| compound | symmetry | case | method | remark | (0/+) donor level above the valence band [eV] |
|---|---|---|---|---|---|
| Sr6SeS5 | C2/m, monoclinic | substitutional La on the Sr site (La_Sr) | ML-DFT-HSE06 | further charges may be stable | 3.33 |
| In3BiS4 | Cc, monoclinic | H interstitial (H_i) | ML-DD-RSH-CAM | further charges may be stable | 1.24 |
| TaCoSr2O6 | Fm-3m, cubic | Li interstitial (Li_i) | ML-DFT-HSE06 | further charges may be stable | 3.29 |
| chromium molybdate | P2_1/c, monoclinic | substitutional S on the O site (S_O) | ML-r²SCAN with HSE06 band edges | further charges may be stable | 1.30 |
| ScY3O6 | R-3, rhombohedral | substitutional S on the O site (S_O) | ML-DFT-HSE06 | further charges may be stable | 1.32 |
| ZrCa6K2Ge4O17 | P2/c, monoclinic | substitutional As on the Ge site (As_Ge) | ML-DFT-HSE06 | further charges may be stable | 3.86 |
| Al2CaSe4 | Cccm, orthorhombic | Al antisite on the Se site (Al_Se) | ML-r²SCAN+rVV10 with HSE06 band edges | further charges may be stable | 2.14 |
| Ba4ZrAs4 | P21/c | As vacancy | ML-DFT-HSE06 | further charges may be stable | 1.50 |